Estimated by a model fitted to DFT

Crystal & Space group & Case & Method & Result \\
\hline
α-quartz SiO2 & P3221 & one Li atom in an interstitial position adjacent to an interstitial Li atom & ML-estimated HSE06 & binding energy associated with Li_i(-1) + Li_i(+1) → Li_i–Li_i(0) 2.42 eV \\
wurtzite AlN & - & Cr_i-Li_i complex & surrogate HSE06 & charge-conserving binding energy for Cr_i(0) + Li_i(+1) → Cr_i–Li_i(+1) 0.55 eV \\